# A fitted model's guesses for possibly hypothetical materials

Crystal & Symmetry & Case & Theory & Remark & Transition level above valence band (0/-1) [eV] \\
\hline
ordered Ba$_{0.75}$Sr$_{0.25}$O & Cmmm, no. 65 & La replacing Ba & ML-hybrid DFT (HSE06) & further charges may be stable & 3.8 \\